| compound | symmetry | case | method | remark | result |
|---|---|---|---|---|---|
| NbAgCs<sub>2</sub>Se<sub>4</sub>(012) surface | Fddd | - | ML-r²SCAN+rVV10 | - | surface energy 0.23 J/m2 |
| RbKCuP | Pbcm | K vacancy, in the growth that favours it most | ML-r²SCAN+rVV10 with HSE06 band edges | further charges may be stable | formation energy with Fermi level in mid gap 0.37 eV |
| ZrFeCs<sub>2</sub>Se<sub>4</sub> | P-42<sub>1</sub>m | - | ML-HSE06 | - | estimated band gap 2.31 eV |
| interface between Pt (001) and LaPO<sub>4</sub> (010) (monazite type) | - | - | ML-r²SCAN+rVV10 with HSE06 band edges | - | electron barrier 4.53 eV |